Q: What does ML-r2SCAN+rVV10 give for a (11$\bar{2}$2)-oriented surface of LiAlSn$_{2}$F$_{12}$ [P$\bar{3}$1c]?
A: The surface formation energy is 0.70 J/m^2.

Q: What does ML-r2SCAN+rVV10 give for ordered Cs$_{2.5}$K$_{0.5}$PuCuH$_{2}$I$_{11}$ [Cm]?
A: The m$_{h}$* is 2.18 m₀.